Surrogate-model predictions for possibly hypothetical materials.

Formula  Symmetry  Functional  Electronic permittivity by r2SCAN
Na2SnIr2S6  C2/m  ML-r²SCAN  7.5